Approximate values from a learned model for materials that may not exist (not simulated directly):

With ML-r2SCAN, we obtain for Fe3Ni12Zn (P4/mmm) an estimated E_gap of 0.0 eV.

With ML-r2SCAN, we obtain for the (311) surface of ScMo2N3 (Fdd2) a surface energy per unit area of 2.2 J m-2.